# A fitted model's guesses for materials that may not exist

| crystal | space group | method | ε<sub>2</sub> at 1 eV excluding the intraband (Drude) term |
|---|---|---|---|
| Sc<sub>5</sub>Hf<sub>2</sub> | C2/c, monoclinic | ML-r2SCAN | 30.7 |
| Sr<sub>2</sub>Ga<sub>4</sub>InZn<sub>3</sub> | P-4m2, tetragonal | ML-r2SCAN | 17.0 |
| Sr<sub>2</sub>Ni<sub>4</sub>In<sub>3</sub>Sn | P-4m2, tetragonal | ML-r2SCAN | 32.1 |
| Ti<sub>6</sub>RuTe<sub>2</sub> | P-62m, hexagonal | ML-r2SCAN | 40.4 |
| BiRu<sub>2</sub>Pt<sub>6</sub>O<sub>3</sub> | Pm-3m, cubic | ML-r2SCAN | 36.1 |
| Mg<sub>3</sub>Te<sub>2</sub>Mo<sub>12</sub>O<sub>2</sub> | C222<sub>1</sub>, orthorhombic | ML-r2SCAN | 31.7 |
| Nb<sub>2</sub>In<sub>3</sub>GaCu<sub>3</sub> | F-43m, cubic | ML-r2SCAN | 22.5 |
| Ti<sub>2</sub>NbRu<sub>5</sub> | C2, monoclinic | ML-r2SCAN | 44.5 |
| Ba2AuSn7 | P4mm | ML-r2SCAN | 27.1 |
| Li<sub>3</sub>Ag<sub>2</sub> | P2/m, monoclinic | ML-r2SCAN | 30.4 |
| Fe<sub>2</sub>Ga<sub>2</sub>As | I4/mmm, tetragonal | ML-r2SCAN | 25.1 |
| Ba<sub>2</sub>InSn<sub>3</sub>Ge<sub>6</sub>Pd<sub>3</sub> | Pmmm, orthorhombic | ML-r2SCAN | 39.7 |